Estimated by a model fitted to DFT

ML-r²SCAN+rVV10 predicts that Im-3m W(100) on I4/mcm Hf2Ge(101) has an ideal work of separation (W_sep) of 5.01 J m⁻². ML-r²SCAN+rVV10 gives Fd-3m ZnRh2O4(111)/P-3m1 HfS2(0001) an ideal work of separation (W_sep) of 0.96 J m⁻². ML-r²SCAN+rVV10 predicts that Pnma CoB(001) on R-3m MoB2(10-14) has an ideal work of separation (W_sep) of 4.4 J m⁻². ML-r²SCAN+rVV10 predicts that P6/mmm HfB2(10-11)/Fm-3m HgF2(110) (remark: this method failed a lab check: work of separation) has an ideal work of separation (W_sep) of 3.46 J m⁻². ML-r²SCAN+rVV10 gives NiAl(110) on LiTaO3(10−10) (lithium niobate structure) (remark: this method failed a lab check: a work of adhesion's change between two substrates) a separation work of 1.02 J m⁻². ML-r²SCAN+rVV10 gives Fm-3m Co2MnSi(110) on C2/c V2Se9(110) (remark: this method failed a lab check: work of separation) an ideal work of separation (W_sep) of 1.84 J m⁻². ML-r²SCAN+rVV10 gives Pm-3m LiTl(110)/Pnma PtSi(101) an ideal work of separation (W_sep) of 2.03 J m⁻². ML-r²SCAN+rVV10 gives P4/mmm CuAu(101)/P6_3/mmc Hf(0001) an ideal work of separation (W_sep) of 3.98 J m⁻². ML-r²SCAN+rVV10 gives Pm-3m LaSn3(111) on Fm-3m Na2S(111) (remark: this method failed a lab check: work of separation) an ideal work of separation (W_sep) of 0.33 J m⁻². ML-r²SCAN+rVV10 predicts that Pnma PtSi(011)/P4_2/nmc HfO2(001) (remark: this method failed a lab check: work of separation) has an ideal work of separation (W_sep) of 1.42 J m⁻². ML-r²SCAN+rVV10 predicts that P63/mmc Ta3AlC2(0001) on Pm-3m TaIr3(111) has an ideal work of separation (W_sep) of 5.84 J m⁻². ML-r²SCAN+rVV10 gives Pna2_1 CdP2(010)/P-1 HfZrO4(101) [baddeleyite (-101)] an ideal work of separation (W_sep) of 0.73 J m⁻².